The following values are all machine-learning estimates of the named functional's results, rather than calculations or measurements. Some random noise has been added.

The neutral-pair binding energy (positive when the pair is more stable than its separate neutral parts) for a defect pair in Si2N2O (Cmc21) with one P atom in place of a host O atom next to a single Co interstitial, according to ML-HSE06, is 4.5 eV.
ML-HSE06 predicts the pair binding strength (energy by which the neutral pair lies below its separate neutral constituents) for the N-on-O substitution next to Bi on the Al sublattice in Al2O3 (C2/m) to be 4.4 eV.
For reference, the ML-HSE06 neutral-pair binding energy for bulk hexagonal BN containing Sr occupying one B site and a single H atom replacing N as nearest neighbours is 4.41 eV.
The short answer is that the ML-HSE06 binding energy (neutral pair relative to its separate neutral parts, positive if bound) for the nearest-neighbour configuration of a vacant Se site and the Sc_W substitutional defect in bulk 2H-WSe2 is 0.43 eV.
Entry for the nearest-neighbour configuration of Cu on the Mo sublattice and H on the Se sublattice in monolayer MoSe2: ML-HSE06 defect binding energy (pair and separate parts all uncharged, positive means bound) = about 1.16 eV.
Going by ML-HSE06, the complex binding energy (sum of the two neutral formation energies minus that of the neutral pair) for one Zn atom in place of a host Te atom in the first coordination shell of one P atom in place of a host Mo atom in monolayer MoTe2 should be 1.6 eV.
Question: For Hf0.5Zr0.5O2 in hafnia's polar orthorhombic form, with Hf and Zr in alternate (001) planes with a single Ti interstitial sitting right next to one Ti atom in place of a host Zr atom, what is the neutral complex binding energy in ML-HSE06? Answer: about 2.60 eV.
As for the H interstitial and F occupying one O site side by side in Sc2O3 (Ia-3), the complex binding energy (sum of the two neutral formation energies minus that of the neutral pair) with ML-HSE06 comes out at 0.38 eV.
For a system consisting of θ-Al2O3 with the La_Al substitutional defect sitting right next to the Nb_i defect, the ML-HSE06 binding energy (drop in energy from two distant neutral defects to one neutral pair) is about 1.2 eV.
Checked the ML-HSE06 binding energy (neutral pair relative to its separate neutral parts, positive if bound) for an extra C atom between lattice sites adjacent to Cl occupying one O site in cuprite Cu2O and got about 1.00 eV.
For a complex of As on the O sublattice and Re substituting for Hf at nearest-neighbour separation in HfZrO4 (remark: all defects neutral), the pairwise binding energy at the ML-HSE06 level of theory is 1.9 eV.
At the ML-HSE06 level, the neutral-state binding energy for a single Zn interstitial immediately neighbouring a single Pt atom replacing Si in α-quartz SiO2 is 7.2 eV.
Property: binding energy (cost of moving the two defects far apart, all species neutral); system: the Sc-on-Ga substitution and Co substituting for Ga on neighbouring sites in GaAs (F-43m); ML-HSE06 value: 0.3 eV.
